InSbI$_6$ (space group No. 5) was studied in ML-r2SCAN+rVV10, where its electron effective mass equals 0.9 electron masses.

Ga (010)/RuO$_2$ (101) was studied in ML-r2SCAN+rVV10 (remark: this method failed a lab check), where its work of separation equals 2.2 J/m².

Within ML-HSE06 hybrid DFT, Sb$_2$Te$_2$S(110) surface (space group No. 62) (from the bulk band edges) is found to have an ionization energy of 5.0 eV.

Within ML-HSE06 hybrid DFT, non-crystalline Ta$_2$O$_5$–SiO$_2$–La$_2$O$_3$–TiO$_2$ (41.5 mol% Ta$_2$O$_5$, 32.3 mol% SiO$_2$, 12.3 mol% La$_2$O$_3$, 13.8 mol% TiO$_2$) (remark: a learned potential made the glass) is found to have a predicted gap with tail states of 4.7 eV.

amorphous Hf96Si4 oxynitride with 50% N was studied in ML-r2SCAN+rVV10 (remark: a learned potential made the glass), where its formation energy equals -2.7 eV/atom.

a-ZrO$_2$ with a NiRh metal gate was studied in ML-r2SCAN meta-GGA (remark: a learned potential made the glass; this method failed a lab check), where its effective work function equals 4.6 eV.

Within an ML model of a learned potential, non-crystalline Si$_{0.66}$Sr$_{0.18}$Y$_{0.16}$O$_{1.27}$N$_{0.32}$ is found to have a density of 3.4 g/cm³.

Ga$_7$SbN$_6$ (space group No. 29) was studied in ML-r2SCAN meta-GGA, where its formation energy equals -0.5 eV per atom.

Within ML-HSE06 hybrid DFT, a Fe vacancy defect (Vac$_\text{Fe}$) in FeSn$_2$GeS$_4$ (space group No. 1) (remark: further charges may be stable) is found to have a transition level above valence band (+1/0) of 0.4 eV.

amorphous As4Se87Te9 was studied in ML-r2SCAN meta-GGA (remark: a learned potential made the glass), where its static dielectric constant equals 11.

Ba (110)/SrO (110) was studied in ML-r2SCAN+rVV10 with HSE06 band edges, where its electron barrier equals 0.5 eV.

Within ML-r2SCAN meta-GGA, Ti2Nb6Zn3Ga4Rh9 (space group Amm2) is found to have a bulk modulus of 201 GPa.